Estimated by a model fitted to DFT

Formula	Symmetry	System	Theory	Result
c-indium oxide	-	complex of a Sb-on-In substitution and a Sn-on-In substitution	estimated HSE06 hybrid DFT	binding energy Eb (positive = bound) for Sb_In[2+] + Sn_In[+] ⇌ (Sb_In-Sn_In)[3+] -0.7 eV
cubic YAG	#230	diffusion of the C_O-Vac_O complex, garnet, q = 0	ML-predicted r2SCAN meta-GGA	migration barrier 1.83 eV
cubic carbon	#227	complex of a substitutional B atom and Cl at an interstitial site	ML-predicted HSE06 hybrid DFT	binding energy Eb (positive = bound) for B_C[-] + Cl_i[+] ⇌ (B_C-Cl_i)[0] 2.01 eV
orthorhombic disilicon dinitride oxide	#36	diffusion of interstitial Ga, orthorhombic, q = +3	ML-estimated r2SCAN meta-GGA	migration barrier 0.71 eV